ML-r2SCAN with HSE06 band edges gives LuB2 on AlGaSb2(001) (remark: this method failed a lab check) a hole injection barrier of 0.44 eV.
ML-r2SCAN with HSE06 band edges gives a CuSe2/6H-SiC (000-1) stack (remark: this method failed a lab check) a hole injection barrier of 1.46 eV.
ML-r2SCAN with HSE06 band edges predicts that a ReO3/GaN (10-10) stack (remark: this method failed a lab check) has a hole injection barrier of 1.58 eV.
ML-r2SCAN with HSE06 band edges predicts that a TaMoN/c-BN (001) stack (remark: this method failed a lab check) has a hole injection barrier of 2.49 eV.